Estimates for ideal, clean interfaces

| Crystal | Functional | Remark | Work of separation [J/m2] |
|---|---|---|---|
| tetragonal LaOF(100)/monoclinic As2S3(010) stack | surrogate r2SCAN+rVV10 | - | 0.7 |
| cubic LaSe(100)/cubic KMgH3(110) stack | surrogate r2SCAN+rVV10 | this method failed a lab check: work of separation | 0.8 |
| I4/mmm Ba2HfS4(001) on Pm-3m RbCaF3(100) | surrogate r2SCAN+rVV10 | - | 0.6 |
| tetragonal Hf5Te4(110)/monoclinic HgCdO2(100) stack | surrogate r2SCAN+rVV10 | this method failed a lab check: work of separation | 1.7 |
| P63/mmc AuSn(10-10) on R-3 CrBr3(0001) | surrogate r2SCAN+rVV10 | this method failed a lab check: work of separation | 0.3 |
| cubic Ir(111)/orthorhombic Ag2BaSnS4(100) stack | surrogate r2SCAN+rVV10 | this method failed a lab check: work of separation | 2 |
| Fm-3m CeO2(110) on P42/mnm Bi2MgO6(110) | surrogate r2SCAN+rVV10 | - | 1.4 |
| P63/m Nb3Te4(10-10) on I4/m Hf5Te4(100) | surrogate r2SCAN+rVV10 | - | 1.5 |
| tetragonal MgF2(110)/orthorhombic BaAu2P4(001) stack | surrogate r2SCAN+rVV10 | - | 0.5 |
| orthorhombic BaAg2(011)/cubic DyH2(111) stack | surrogate r2SCAN+rVV10 | - | 1.1 |
| cubic TaN(100)/cubic Na(110) stack | surrogate r2SCAN+rVV10 | - | 0.7 |
| tetragonal NbIr(101)/monoclinic CuAl(001) stack | surrogate r2SCAN+rVV10 | - | 3.6 |
| Ga(010) deposited on ZrSi2(001) (C49 type) | surrogate r2SCAN+rVV10 | this method has passed no lab check, and failed one on pairs that react | 2 |
| Au(001) deposited on CdF2(111) (fluorite type) | surrogate r2SCAN+rVV10 | this method failed a lab check: a work of adhesion's change between two substrates | 0.6 |
| cubic Au(110)/trigonal CdAs2O6(10-10) stack | surrogate r2SCAN+rVV10 | this method failed a lab check: work of separation | 0.9 |
| Fm-3m TaC(100) on P63mc CdS(11-20) | surrogate r2SCAN+rVV10 | this method failed a lab check: work of separation | 0.9 |
| Ta(110) deposited on Ta2C(01−11) (anti-CdI2 type) | surrogate r2SCAN+rVV10 | this method has passed no lab check, and failed one on pairs that react | 4.5 |
| tetragonal MnPt(001)/cubic ZnTe(100) stack | surrogate r2SCAN+rVV10 | this method failed a lab check: work of separation | 1.6 |
| rhombohedral SrSn2As2(0001)/hexagonal Nd(0001) stack | surrogate r2SCAN+rVV10 | - | 1.4 |
| I4/mmm BaO2(001) on Pnma CaTiO3(010) | surrogate r2SCAN+rVV10 | - | 1.5 |
| trigonal HfTe2(0001)/orthorhombic Ag2SeO4(001) stack | surrogate r2SCAN+rVV10 | this method failed a lab check: work of separation | 0.4 |
| P4/mmm PdHg(110) on Pm-3m LaZn(110) | surrogate r2SCAN+rVV10 | - | 2.1 |
| SiC(111)B (F-43m)/cubic KCl(100) stack | surrogate r2SCAN+rVV10 | - | 0.5 |
| Pnma FeB(210) on P63mc KSnAs(10-10) | surrogate r2SCAN+rVV10 | this method failed a lab check: work of separation | 1 |